Calculated results with some random noise added

formula  space group  system  method  remark  result
m-HfO2  -  complex of Si at a site normally held by Hf and one Y atom in place of a host Hf atom at nearest-neighbour separation  approximate HSE06  the host may rearrange around Si_Hf–Y_Hf(+1)  binding energy of the +1 complex 0.58 eV
MgO  Fm-3m  N substituting for O next to N in place of one O atom  approximate HSE06  -  neutral binding energy -0.4 eV
molybdenite (MoS2)  P63/mmc  F on S's site next to a vacancy of Mo  approximate HSE06  -  energy released by the reaction F_S(0) + v_Mo(-2) → F_S–v_Mo(-2) 2.54 eV
α-GaN  -  C on Ga's site next to C on N's site  approximate HSE06  the host may rearrange around C_Ga–C_N(+3)  binding energy (positive if they attract) (C_Ga(+2) + C_N(+1) → C_Ga–C_N(+3)) 2.86 eV
4H-SiC  -  Mg atom occupying a Si site next to a V_C vacancy  approximate HSE06  -  binding energy when E_F lies at the conduction band's bottom 0.9 eV
rutile SnO2  -  extra, interstitial H atom beside a missing Sn atom  approximate HSE06  v_Sn–H_i can rearrange into a lower defect; v_Sn(-4) may not be converged; v_Sn can rearrange into a lower defect  binding energy for E_F pinned at the conduction band's bottom 3.35 eV
wurtzite AlN  P63mc  H at an interstitial site as a nearest neighbour of Mg at a site normally held by Al  approximate HSE06  -  complex binding energy with E_F at mid-gap 0.99 eV
monoclinic Ga2O3  -  F on the O sublattice paired with the In-on-Ga substitution at nearest-neighbour distance  approximate HSE06  -  binding energy (positive if they attract) (between neutral defects) 0.03 eV
bulk hexagonal BN  -  N replacing a B atom next to Si replacing a B atom  approximate HSE06  the host may rearrange around N_B–Si_B(0)  pair binding energy at total charge 0 0.95 eV
zinc-blende CdTe  F-43m  P on Te's site next to interstitial H  approximate HSE06  -  binding energy (Fermi level at mid-gap) 1.43 eV
Si-I  -  C in place of one Si atom paired with Ga on the Si site  approximate HSE06  -  binding energy for all-neutral constituents 0.57 eV
α-quartz SiO2  -  Zr at a Si site next to Zr substituting for Si  approximate HSE06  -  binding energy (attraction positive) for Zr_Si(-1) + Zr_Si(0) → Zr_Si–Zr_Si(-1) 0.42 eV
beta-Si3N4  P63/m  nearest-neighbour configuration of one C atom in place of a host Si atom and O on the N sublattice  approximate HSE06  the host may rearrange around O_N(0)  binding energy (positive if they attract) (C_Si(0) + O_N(0) → C_Si–O_N(0)) 2.24 eV
InGaZnO4  P2/m  Ga monovacancy with the Sn_Ga substitutional defect as its nearest neighbour, an ordered alloy  approximate HSE06  the host may rearrange around Sn_Ga–v_Ga(+1); the host may rearrange around v_Ga(0); v_Ga can rearrange into a lower defect  binding energy (positive if they attract) (Fermi level at the valence band's top) 0.44 eV
tetragonal SrTiO3  -  Sc_Ti substitution paired with a H interstitial  approximate HSE06  sensitive to the host's soft mode; the perfect host can distort, which the reference lacks  binding energy (positive if they attract) (Sc_Ti(-1) + H_i(+1) → Sc_Ti–H_i(0)) -0.13 eV
zinc-blende GaP  F-43m  nearest-neighbor pair of a vacant P site and a vacancy on the Ga site  approximate HSE06  v_Ga can rearrange into a lower defect; v_P can rearrange into a lower defect  complex binding energy for total charge +1 2.58 eV
cubic diamond (C)  -  phosphorus replacing a carbon atom paired with sulfur replacing a carbon atom  approximate HSE06  -  energy gain upon P_C(0) + S_C(-1) → P_C–S_C(-1) 2.5 eV
α-Al2O3  -  Ge on Al's site next to Zr on Al's site  approximate HSE06  -  pair binding energy at total charge 0 1.36 eV
rhombohedral LaAlO3  R-3c  nearest-neighbor pair of a Hf_Al substitution and fluorine on the oxygen site  approximate HSE06  -  binding energy, neutral complex from neutral partners -0.45 eV
zinc-blende SiGe  -  missing Ge atom beside C at a Si site, an ordered alloy  approximate HSE06  C_Si–v_Ge(0) can rearrange into a lower defect; C_Si(0) can rearrange into a lower defect; v_Ge(0) can rearrange into a lower defect  complex binding energy, C_Si(0) + v_Ge(0) → C_Si–v_Ge(0) 0.34 eV
2H-WS2  P63/mmc  complex of Nb replacing a W atom and O at a S site  approximate HSE06  -  binding energy (positive if they attract) (between neutral defects) -0.49 eV
zinc-blende ZnSe  F-43m  In on the Zn sublattice adjacent to the Se vacancy  approximate HSE06  -  binding energy (positive if they attract) (In_Zn(+1) + v_Se(0) → In_Zn–v_Se(+1)) 1.15 eV
HfZrO4  Pc  complex of Sr occupying one Hf site and N substituting for O at nearest-neighbour separation, an ordered alloy  approximate HSE06  the host may rearrange around N_O–Sr_Hf(+3)  fixed-charge binding energy for N_O(+3) + Sr_Hf(0) → N_O–Sr_Hf(+3) 1.72 eV
romarchite (SnO)  -  V_O-V_Sn pair  approximate HSE06  -  stabilization energy of the pair in v_O(+2) + v_Sn(-2) → v_O–v_Sn(0) 1.37 eV
cubic ZnS  -  Na_Zn-H_i pair  approximate HSE06  -  Fermi-level-dependent binding energy at the valence band's top 0.88 eV
zinc-blende ZnTe  -  P_Te substitutional defect and P occupying one Te site on neighbouring sites  approximate HSE06  -  energy gain upon P_Te(-1) + P_Te(-1) + 2 h⁺ → P_Te–P_Te(0) 0.35 eV
monoclinic ZrO2  -  C on O's site next to N on O's site  approximate HSE06  C_O–N_O(+7) may not be converged; C_O(+6) may not be converged; a level of C_O–N_O may be missing  binding energy at E_F = the host's own trapped hole's level -4.77 eV